All results below come from a machine-learned surrogate that estimates what the named method would give; none is a calculation or measurement. Some random noise has been added.

System: Br on Si's site next to Na on Si's site in diamond cubic Si (Fd-3m); functional: ML-estimated HSE06 hybrid DFT; E_bind (energy released on pairing) for neutral defects: 3.2 eV.
For the binding energy (positive if they attract) (between neutral defects) for the Ga_Ge–Na_Ge pair in zinc-blende SiGe (alloy with ordered site occupancy), the ML-estimated HSE06 hybrid DFT value is about 0.7 eV.
For Au on Si's site next to Na on Ge's site in zinc-blende SiGe (F-43m, an ordered alloy), ML-estimated HSE06 hybrid DFT gives the binding energy (positive if they attract) (between neutral defects) as about 1.6 eV.
The binding energy (positive if they attract) (between neutral defects) for a substitutional Ga atom next to a substitutional Na atom in silicon-I, according to ML-estimated HSE06 hybrid DFT, is 1.0 eV.
Turning to the In4V cluster in Si (silicon) after capturing an extra Ni atom between lattice sites (remark: all defects neutral), the ML-estimated HSE06 hybrid DFT incremental interstitial binding energy amounts to 1.14 eV.
According to ML-estimated HSE06 hybrid DFT, the association energy for neutral defects (positive if bound) for the complex formed by the sodium interstitial and a substitutional sodium dopant (Na_i–Na_Ge) in diamond-cubic Ge (#227) equals 1.5 eV.
At the ML-estimated HSE06 hybrid DFT level, the complex binding energy (positive = bound) for neutral defects for a nitrogen interstitial defect neighboring a nitrogen interstitial defect (N_{i}–N_{i}) in Ge is 1.5 eV.
The entry for the vacancy-centred Zn3V cluster in diamond cubic Si (remark: all defects neutral) records the ML-estimated HSE06 hybrid DFT total binding energy as 5.51 eV.
ML-estimated HSE06 hybrid DFT | a nearest-neighbor Co_{Ge}–Se_{Si} pair in zinc-blende Si0.5Ge0.5 (ordered alloy) | E_bind (isolated defects minus complex) for neutral defects | about 2.0 eV
The binding energy Eb (neutral pair from neutral constituents, > 0 is attractive) obtained with ML-estimated HSE06 hybrid DFT for interstitial Cr next to interstitial N in diamond-cubic Ge (Fd-3m) is 2.5 eV.
In the case of Pd at an interstitial site attached to a vacancy with three B on neighbouring lattice sites in Si-I (remark: all defects neutral), the interstitial-to-cluster binding energy from ML-estimated HSE06 hybrid DFT is about 3.4 eV.
Question: For Cu_i-H_i in zinc-blende Si0.5Ge0.5 (an ordered alloy), what is the E_bind for neutral pair from neutral constituents (isolated defects minus complex) in ML-estimated HSE06 hybrid DFT? Answer: 1.3 eV.
For a vacancy with one Bi and one Ge on neighbouring lattice sites in diamond cubic silicon (Fd-3m) (remark: all defects neutral), the total binding energy at the ML-estimated HSE06 hybrid DFT level of theory is 2.5 eV.
Using ML-estimated HSE06 hybrid DFT, we find that the pairing energy (neutral pair from neutral constituents, energy cost of separating the pair) for Sr on Si's site next to vanadium on Ge's site in zinc-blende SiGe (F-43m, an ordered alloy) is 2.92 eV.
ML-estimated HSE06 hybrid DFT | Br on Si's site next to interstitial Na in diamond cubic Si (Fd-3m) | E_bind (positive if bound) for neutral pair from neutral constituents | 1.4 eV
For reference, the ML-estimated HSE06 hybrid DFT binding energy (positive if they attract) (between neutral defects) for a silver-for-silicon substitution adjacent to a gold-for-germanium substitution in zinc-blende Si0.5Ge0.5 (chemically ordered alloy) is 0.8 eV.
For a system consisting of the complex formed by a substitutional aluminum atom and interstitial vanadium in germanium (Ge), the ML-estimated HSE06 hybrid DFT pair binding energy (neutral pair from neutral constituents, isolated defects minus complex) is 0.97 eV.
